Estimated by a model fitted to DFT

{"compound": "SiC", "space_group": "F-43m", "system": "Mo on Si moving with a neighbouring V_Si in charge state 0, 3C", "method": "ML-estimated r2SCAN", "migration energy [eV]": 5.03}
{"compound": "o-HfO2", "space_group": "Pca21", "system": "Ta on Hf's site next to interstitial N", "method": "ML-HSE06", "binding energy for Ta_Hf(-4) + N_i(-1) → Ta_Hf–N_i(-5) [eV]": -0.07}